Approximate values: calculated results with some random noise added.

For 1L-molybdenum diselenide/1L-phosphorene (remark: this method failed a lab check: barrier for holes), the approximate r2SCAN+rVV10 with HSE06 band edges Ev(bottom layer) - Ev(top layer) is 0.43 eV.
What does approximate r2SCAN+rVV10 give for the work of interfacial separation of Fm-3m Ag(110) on I-42d MgGeAs2(110) (remark: this method failed a lab check: work of separation)? about 1.1 J m-2.
Turning to a nearest-neighbor Al_Zn–H_i pair in ZnTe, the approximate hybrid DFT (HSE06) transition level ε(2+/0) measured from the VBM amounts to about 0.73 eV.
The entry for V_Ni-mediated Mo_Ni diffusion in NiSi2 (Fm-3m, #225, fluorite-type) (remark: In r2SCAN the search met a form with two or more host atoms on other elements' sites, 2.7 eV under the path's top; The r2SCAN search in 96 sites also met a path whose top is at only about 2.5 eV) records the approximate DFT (r2SCAN) 3D migration energy barrier Em as about 3.8 eV.
For a nearest-neighbor F_O–Ge_Al pair in α-Al2O3, approximate DFT (r2SCAN) gives the E(d = 4.16 Å) − E(nearest pair) for q = +2 (lowest found) as about -0.18 eV.
